It is well established that the ML-estimated C13 of La3Al3CdHgS11 is 36.0 GPa.